# ML estimates

SrBi₂PdO₆ (R3), evaluated at temperature T = 300 K | ML-DFT (r2SCAN) | Λ_median of heat-carrying phonons: 8 nm
Sc₈Si₃Te₄S (R3̄m) | ML-r²SCAN+rVV10 | reflectivity at the bottom of the spectral dip: 35 %
Ni₄As₄Fe (I4/mmm) | ML-DFT (r2SCAN) | ω_p,max: 4.3 eV
RbCoS₂ (C2/c), evaluated at temperature T = 300 K | ML-r²SCAN+rVV10 | heat-capacity-weighted anharmonic phonon linewidth as a percentage of frequency: 2.6
K4CdGa12Sb6P4 (I-43m) | ML-DFT (r2SCAN) | Young's modulus: 93 GPa
RhAgAlGe (Pmmm) | ML-DFT (r2SCAN) | mean imaginary part of the interband dielectric function from 800 to 2500 nm: 25
Zr2Ni4AlSi3 (P-4m2) | ML-DFT (r2SCAN) (remark: probably metallic, and in good metals electrons carry most of the heat) | amorphous limit of the lattice thermal conductivity: 1.3 W/mK
UZn₂Cd₄GeTe₁₀ (P1̄), evaluated at temperature T = 300 K | ML-r²SCAN+rVV10 | percentage contribution of four-phonon processes to the scattering of heat-carrying phonons: 16
Ti₄AuN₂In (Immm) | ML-DFT (r2SCAN) | daylight transmittance of a 10 nm film: 23 %
Ce₂TcO₅ (I4/m) | ML-r²SCAN + spin-orbit coupling | spin splitting of the valence band: 0.0 meV
NbGa₇Bi₁₄Pd₇ (P3̄m1) | ML-DFT (r2SCAN) | reflectance at 650 nm: 66 %
La₃Mg₂Cu₄ (C2/m) | ML-DFT (r2SCAN) | mean imaginary part of the interband dielectric function from 800 to 2500 nm: 47
LaTaNpRu (P4mm) | ML-DFT (r2SCAN) | magnon energy bandwidth: 124 meV
Sc₃Au₂B (P4/mmm) | ML-DFT (r2SCAN) | reflectance at 650 nm: 49 %
Ni6TcZn (P4/mmm) | ML-DFT (r2SCAN) | total DOS at the Fermi energy: 0.7 per eV per atom
Sr₁₁Ru₁₀O₃₃ (P1̄) | ML-hybrid DFT (HSE06) | predicted energy gap including spin-orbit interaction: 0.6 eV
InGa3P4 (P-43m), Ni on In's site | ML-hybrid DFT (HSE06) (remark: further charges may be stable) | E_CBM - E(0/1−): 1.6 eV
Cd2TeS (R3m), Te vacancy, in the growth that favours it most | ML-r²SCAN with HSE06 band edges (remark: further charges may be stable) | energy of formation for net charge -1 with the electron chemical potential at the VBM: 2.1 eV
La₃Ni₃Ge (C2/m) | ML-DFT (r2SCAN) | formation energy with SOC: -0.4 eV atom⁻¹
CdGeP (P4/nmm) | ML-r²SCAN+rVV10 | 12 component of the elastic stiffness tensor in Voigt notation: 47 GPa
ZrRh₆As₄ (P6̄m2) | ML-DFT (r2SCAN) | reflectance at 633 nm: 50 %
RbMgNbO4 (Cmcm) | ML-r²SCAN+U and HSE06 | electronic polarisability: 10 Å³ per formula unit
Ho2Mo2As3 (C2/m) | ML-DFT (r2SCAN) | 11 component of the elastic stiffness tensor in Voigt notation: 175 GPa
Y4MgIn3IrRu2 (P2) | ML-DFT (r2SCAN) | λ at the reflectance dip: 505 nm